Estimates for ideal, clean interfaces

Task: estimate the ML-predicted r2SCAN+rVV10 result for the RbHoO2(0001)/BaZrO3(100) interface.
Answer: work of separation 0.37 J/m²

Task: estimate the ML-predicted r2SCAN+rVV10 result for P4/mbm V3B2(201) on F-43m GaP(100) (remark: this method failed a lab check: work of separation).
Answer: work of separation 3.02 J/m²

Task: estimate the ML-predicted r2SCAN+rVV10 result for the NdB6(111)/Ca2Si(100) interface (remark: this method failed a lab check: work of separation).
Answer: work of separation 1.01 J/m²

Task: estimate the ML-predicted r2SCAN+rVV10 result for the MgO(100)/PtS(112) interface.
Answer: work of separation 0.71 J/m²

Q: What does ML-predicted r2SCAN+rVV10 give for the Ni2Si(101)/AuSn(0001) interface?
A: The work of separation is 2.54 J/m².

Q: What does ML-predicted r2SCAN+rVV10 give for Rh(001) on Mo-ended Mo2B(001) (CuAl2 structure) (remark: this method has passed no lab check, and failed one on pairs that react)?
A: The work of separation is 6.13 J/m².

Task: estimate the ML-predicted r2SCAN+rVV10 result for the β-Co(111)/Ge(100) interface (remark: this method failed a lab check: work of separation).
Answer: work of separation 2.43 J/m²

Q: What does ML-predicted r2SCAN+rVV10 give for the LaRu2(111)/ScRh3(110) interface?
A: The work of separation is 3.43 J/m².

Q: What does ML-predicted r2SCAN+rVV10 give for Pm-3n V3Sn(100) on P63/mmc Hf2S(0001)?
A: The work of separation is 3.69 J/m².

Task: estimate the ML-predicted r2SCAN+rVV10 result for the interface between Zr(0001) and MoN(10−11) (remark: this method has passed no lab check, and failed one on pairs that react).
Answer: work of separation 4.5 J/m²

Task: estimate the ML-predicted r2SCAN+rVV10 result for I-42d CuInSe2(110) on Imma BaPbO3(001).
Answer: work of separation 1.25 J/m²

Task: estimate the ML-predicted r2SCAN+rVV10 result for the Zr2Ni(110)/ScGe(111) interface.
Answer: work of separation 2.63 J/m²